Estimates, from a fitted model

# ML-estimated refractive index; ML-estimated characteristic Debye temperature [kelvin]; ML-estimated fundamental band gap [eV]; ML-estimated total thermal conductivity [W/(cm K)]
CuGa0.9In0.1S2: 2.7 340 2.33 0.0436
CrPtF₄: 1.9 297 2.30 0.0299
Y₂CoPO₆: 1.9 497 3.03 0.0276
CaMg₀.₉₅Fe₀.₀₅SiO₄: 1.6 621 5.22 0.0312
KLiAl₂V₂O₉: 1.8 502 3.27 0.0279
PbWS₄: 3.2 171 1.85 0.0129
Ba₃I₂In₂O₅ [I4/mmm]: 2.1 239 2.90 0.0175
TiLi2Br6: 2.1 168 2.02 0.0086
LiVFeHO₅: 2.1 481 1.96 0.0320
benitoite-type BaTi(GeO₃)₃: 1.8 434 3.91 0.0216
InH₁₀Br₅N₂O: 1.8 197 3.37 0.0087
Rb2Fe2B2O7: 1.7 345 2.41 0.0343
Rb₆MnC₂S₆: 1.8 177 2.87 0.0088
Fe₂H₁₂Pb₃O₁₂: 2.0 288 2.71 0.0141
Be0.12Zn0.88Se: 2.5 283 2.91 0.0491
ordered AlP₀.₁₂₅As₀.₈₇₅: 2.9 401 2.15 0.254
GdZn₆As₅: 4.0 278 0.61 0.0212
Na2BeBr4 [R-3]: 1.6 166 6.09 0.0085
SrYH₂O₂F₃: 1.6 376 7.05 0.0139
InAs₀.₆₁P₀.₃₉: 3.4 262 0.74 0.149
K3SrNbCO7: 1.7 329 4.23 0.0102
Rb₆Sr₅Ti₃P₃F₁₉: 1.9 285 1.73 0.0103
Cd(NH₃)₂Br₂: 1.7 226 4.30 0.0147